Rough figures, taken from calculations and perturbed at random

HfO2 (P21/c), interstitial N in the -3 charge state, monoclinic; approximate HSE06 (remark: The r2SCAN search in 96 sites also met a path whose top is at only about 1.3 eV); activation energy for migration (within the (1 0 0) plane): 2.67 eV
Si3N4 (P63/m), migration of interstitial zinc, β-phase, charge +2; approximate r2SCAN (remark: The lowest form's or the saddle's largest moves, in the smaller cell and then in HSE06, add up to over 0.8 Å, so HSE06's value is less sure); rate-limiting migration barrier (along [0 0 1]): 0.64 eV
ZrSiO4 (I41/amd), migration of interstitial Ru, zircon-type, charge +2; approximate r2SCAN (remark: At the highest saddle the closed shell isn't the lowest electronic state; If the spin changes on the way, to 2 unpaired electrons, the barrier in r2SCAN could be as low as 1.82 eV; If the spin changes on the way, to 2 unpaired electrons, the barrier in HSE06 could be as low as 1.93 eV); diffusion barrier (along [0 0 1]): 2.01 eV
zinc-blende ZnTe, He on interstitial sites carrying total charge 0; approximate HSE06; energy barrier for diffusion (excluding formation) (in all three dimensions): 0.47 eV